# Approximate values from a learned model for known or invented materials

NiGe3S8F48 [C2/m] by ML-r2SCAN+rVV10 -> shear modulus μ 6.0 GPa
germanium disulfide [Fdd2], F substituting for S by ML-HSE06 (remark: further charges may be stable) -> (+1/0) defect level above the top of the valence band 1.85 eV
a-Hf0.6La0.4O1.54N0.17–SiGe interface by ML-r2SCAN with hybrid band edges (remark: a learned potential made the glass; this method failed a lab check) -> ΔEc (barrier for electrons) 2.01 eV
VFeTe4 [C2/m], (001) surface by ML-r2SCAN -> work function φ 4.98 eV
Pm-3m Sc3InN(110) on Fm-3m Au(110), fit 3 by ML-r2SCAN+rVV10 (remark: this method failed a lab check) -> work of separation per unit area 3.45 J/m^2
ordered ZnGeAs1.5P0.5 [C2], Nb substituting for Ge by ML-HSE06 (remark: further charges may be stable) -> (+1/0) defect level above the top of the valence band 0.31 eV
SrSnIrO6 [P-31c] by ML-r2SCAN and HSE06 -> static dielectric constant κ 13.2
interface between Cu(111) and PbF2(110) (fluorite structure) by ML-r2SCAN+rVV10 (remark: this method failed a lab check) -> interface separation energy 0.53 J/m^2
Ag2PtU2(C2O4)6·4H2O [P-1] by ML-r2SCAN+U -> shear modulus μ 13.6 GPa
VAg24Sb7S32 [Cm] by ML-r2SCAN -> K0 39.4 GPa
Mg7HgSn8Sb16 [I-4] by ML-HSEsol -> estimated band gap 0.79 eV
a-Sr0.7La0.3O0.84N0.21–GaN interface by ML-r2SCAN with hybrid band edges (remark: a learned potential made the glass; this method failed a lab check) -> ΔEc (barrier for electrons) 0.32 eV
Y2RuPd [Fm-3m] by ML-r2SCAN -> shear modulus μ 41.1 GPa
KNi2CoO6 [C2/m] by ML-r2SCAN (remark: without LO-TO splitting) -> highest-frequency Γ mode without LO–TO splitting 646 1/cm
tetragonal MnF2(110) with a monoclinic CuAl(11-2) overlayer by ML-r2SCAN+rVV10 (remark: this method failed a lab check) -> work of separation per unit area 0.95 J/m^2
aluminum containing dissolved boron at 700 kelvin by ML-r2SCAN -> grain boundary segregation free energy -0.78 eV